ML estimates (not calculations):

| compound | functional | remark | predicted Tauc gap [eV] |
|---|---|---|---|
| amorphous Ta48Fe36Te16 oxide | ML-r2SCAN with HSE06's shift | a learned potential made the glass; this method failed a lab check | 4.13 |
| amorphous Ge$_{22}$Sb$_{24}$P$_{22}$Te$_{32}$ (at.%) | ML-r2SCAN with HSE06's shift | a learned potential made the glass; this method failed a lab check | 0.34 |
| amorphous Mg$_{22}$Sb$_{13}$Te$_{13}$Se$_{52}$ (at.%) | ML-r2SCAN with HSE06's shift | a learned potential made the glass; this method failed a lab check | 1.58 |
| amorphous Fe oxynitride with 64% N | ML-r2SCAN with HSE06's shift | a learned potential made the glass; this method failed a lab check | 2.71 |
| amorphous (GeO$_2$)$_{0.62}$(MgO)$_{0.24}$(SiO$_2$)$_{0.14}$ | ML-r2SCAN with HSE06's shift | a learned potential made the glass; this method failed a lab check | 4.44 |
| amorphous Ge$_{33}$Sb$_9$S$_{58}$ (at.%) | ML-r2SCAN with HSE06's shift | a learned potential made the glass; this method failed a lab check | 1.63 |
| amorphous Hf38Ta33Al29 oxide | ML-r2SCAN with HSE06's shift | a learned potential made the glass; this method failed a lab check | 4.95 |
| amorphous Al35Sr33B24Si8 oxide | ML-r2SCAN with HSE06's shift | a learned potential made the glass; this method failed a lab check | 5.84 |
| amorphous Al8S92 | ML-r2SCAN with HSE06's shift | a learned potential made the glass; this method failed a lab check | 2.37 |
| amorphous As21Ge10Se41Te28 | ML-r2SCAN with HSE06's shift | a learned potential made the glass; this method failed a lab check | 1.12 |
| amorphous (In$_2$O$_3$)$_{0.17}$(GeO$_2$)$_{0.304}$(SnO$_2$)$_{0.281}$(ZnO)$_{0.246}$ | ML-r2SCAN with HSE06's shift | a learned potential made the glass; this method failed a lab check | 2.52 |
| amorphous Sr$_{38}$Te$_{62}$ (at.%) | ML-r2SCAN with HSE06's shift | a learned potential made the glass; this method failed a lab check | 1.81 |
| amorphous Sn$_6$As$_3$Te$_3$Se$_{88}$ (at.%) | ML-r2SCAN with HSE06's shift | a learned potential made the glass; this method failed a lab check | 1.31 |
| amorphous (SiO$_2$)$_{0.54}$(TiO$_2$)$_{0.46}$ | ML-r2SCAN with HSE06's shift | a learned potential made the glass; this method failed a lab check | 4.57 |
| amorphous B$_{23}$Se$_{77}$ (at.%) | ML-r2SCAN with HSE06's shift | a learned potential made the glass; this method failed a lab check | 1.83 |
| amorphous Ge91Ba9 oxide | ML-r2SCAN with HSE06's shift | a learned potential made the glass; this method failed a lab check | 4.53 |
| amorphous (Nb$_2$O$_5$)$_{0.575}$(SiO$_2$)$_{0.268}$(GeO$_2$)$_{0.157}$ | ML-r2SCAN with HSE06's shift | a learned potential made the glass; this method failed a lab check | 4.31 |
| amorphous In$_{26}$As$_{22}$Te$_{39}$Se$_{13}$ (at.%) | ML-r2SCAN with HSE06's shift | a learned potential made the glass; this method failed a lab check | 0.88 |
| amorphous (GeO$_2$)$_{0.479}$(Ga$_2$O$_3$)$_{0.18}$(TiO$_2$)$_{0.323}$(In$_2$O$_3$)$_{0.018}$ | ML-r2SCAN with HSE06's shift | a learned potential made the glass; this method failed a lab check | 4.40 |
| amorphous (La$_2$O$_3$)$_{0.528}$(Al$_2$O$_3$)$_{0.358}$(TiO$_2$)$_{0.113}$ | ML-r2SCAN with HSE06's shift | a learned potential made the glass; this method failed a lab check | 4.98 |
| amorphous Zn53U45Al2 oxynitride with 37% N | ML-r2SCAN with HSE06's shift | a learned potential made the glass; this method failed a lab check | 2.97 |
| amorphous (SiO$_2$)$_{0.614}$(La$_2$O$_3$)$_{0.307}$(MgO)$_{0.078}$ | ML-r2SCAN with HSE06's shift | a learned potential made the glass; this method failed a lab check | 6.22 |
| melt-quenched amorphous Nb0.59Ti0.16Ba0.16Si0.09O2.13 | ML-r2SCAN with HSE06's shift | a learned potential made the glass; this method failed a lab check | 4.27 |
| amorphous (HfO$_2$)$_{0.59}$(Nb$_2$O$_5$)$_{0.093}$(GeO$_2$)$_{0.164}$(SrO)$_{0.153}$ | ML-r2SCAN with HSE06's shift | a learned potential made the glass; this method failed a lab check | 4.63 |